- Sr3ZrAl8 [R3m, #160]: ML-DFT (r2SCAN) reflectance dip wavelength 519 nm
- Mg5Ge2Si2 [C2/m, #12]: ML-DFT (r2SCAN) reflectance dip wavelength 612 nm
- Sc3Zr3CoSb2 [P-62m, #189]: ML-DFT (r2SCAN) reflectance dip wavelength 478 nm
- Pt3Cu2Ga [Cmmm]: ML-DFT (r2SCAN) reflectance dip wavelength 563 nm